According to ML-r²SCAN, monoclinic Ac2HgIrO8 (C2/m) has a mean electron mass of 4.3 m_e.

According to ML-r²SCAN, triclinic Si3O5(MoO3) (P1) has a mean electron mass of 13.3 m_e.

According to ML-r²SCAN+U+rVV10, rhombohedral CdTi4Te4·2H2O (R-3) has a mean electron mass of 2.10 m_e.

At the ML-r²SCAN+rVV10 level, rhombohedral CdGaSbS (R3m) shows a mean electron mass of 0.091 m_e.

At the ML-r²SCAN+rVV10 level, orthorhombic GeOCl2 (Pca21) shows a mean electron mass of 0.66 m_e.

At the ML-r²SCAN+rVV10 level, monoclinic C6H4N8O3 (C2/c) shows a mean electron mass of 9.2 m_e.

At the ML-r²SCAN level, monoclinic LiTc2ClO2F9 (C2/m) shows a mean electron mass of 22.1 m_e.

According to ML-r²SCAN+U, rhombohedral Ca4Mn6H5F15 (R-3m) has a mean electron mass of 0.91 m_e.

According to ML-r²SCAN+rVV10, triclinic Te20H34C9S3N6O8 (P1) has a mean electron mass of 1.07 m_e.

At the ML-r²SCAN+rVV10 level, monoclinic Ta2SiAs4Se10O7 (C2) shows a mean electron mass of 0.92 m_e.

According to ML-r²SCAN+U, trigonal Nb5Cr2Ni3O20 (P3) has a mean electron mass of 10.1 m_e.

At the ML-r²SCAN level, monoclinic BiLa3O6 (P21/c) shows a mean electron mass of 1.61 m_e.